None of the values below was calculated or measured; each is a machine-learned estimate of what the named method would yield. Some random noise has been added.

Q: What is the ML-predicted HSE binding energy (positive if they attract) (between neutral defects) for an Ag substitutional on Ga adjacent to the Au interstitial in cubic GaAs? A: about 1.1 eV.
The ML-predicted HSE binding energy for neutral defects (positive means attraction) for the molybdenum–gallium complex (Mo(i)–Ga(Si)) in 4H-silicon carbide is 3.6 eV.
The ML-predicted HSE pair binding strength (energy by which the neutral pair lies below its separate neutral constituents) for nitrogen at a site normally held by S directly beside arsenic at a site normally held by S in 1L WS2 is 1.1 eV.
Using ML-predicted HSE, we find that the binding energy (positive if they attract) (between neutral defects) for Au on Ce's site next to interstitial Zn in ceria (CeO2) (Fm-3m) is 4.73 eV.
Property: E_b (neutral pair from neutral constituents, isolated defects minus complex); system: Sc on N's site next to interstitial B in Si2N2O (Cmc21); ML-predicted HSE value: 7.60 eV.
Question: For a defect pair of a vanadium-for-Al substitution and a Pd-for-Al substitution in θ-Al2O3 (C2/m), what is the E_bind (positive if bound) for neutral pair from neutral constituents in ML-predicted HSE? Answer: 1.3 eV.
As for the complex formed by an interstitial Na atom and an interstitial vanadium atom in cuprite (Cu2O), the pair binding energy (neutral pair from neutral constituents, energy cost of separating the pair) with ML-predicted HSE comes out at 2.07 eV.
ML-predicted HSE predicts the neutral-state binding energy for the Mo vacancy immediately neighbouring an added iron atom on top of the layer in 1L MoTe2 to be 2.5 eV.
For the Eb (> 0 is attractive) for neutral defects of a pair made of a vacancy on the indium sublattice and substitutional strontium on the gallium site (V_In–Sr_Ga) in CuAu-I ordered In0.5Ga0.5As (ordered alloy phase), ML-predicted HSE yields 1.3 eV.
Result for the vacancy-titanium pair (V_{Sb}–Ti_{i}) in gallium(III) antimonide (GaSb), ML-predicted HSE level, binding energy (positive if they attract) (between neutral defects): 2.18 eV.
The pairing energy (neutral pair from neutral constituents, positive if bound) for the complex formed by a substitutional Al dopant and a substitutional Br dopant (Al_C–Br_C) in C (Fd-3m), according to ML-predicted HSE, is 6.6 eV.
With the ML-predicted HSE functional, the association energy for neutral pair from neutral constituents (energy cost of separating the pair) for a Zn interstitial defect paired with a Li interstitial defect in alpha-Al2O3 (R-3c) works out to about -0.3 eV.
Note on P on W's site next to interstitial Hf in 2H-WSe2 (P63/mmc): pair binding energy for neutral pair from neutral constituents (energy released on pairing) with ML-predicted HSE is 3.7 eV.
The table lists the ML-predicted HSE Eb (neutral pair from neutral constituents, positive = bound) for the complex formed by a calcium-for-aluminum substitution and a silicon-for-nitrogen substitution in 2H-AlN as 2.1 eV.
The short answer is that the ML-predicted HSE binding energy (neutral defects, positive if bound) for Pd on Ge's site next to interstitial Ag in rutile GeO2 (P42/mnm) is about 3.31 eV.
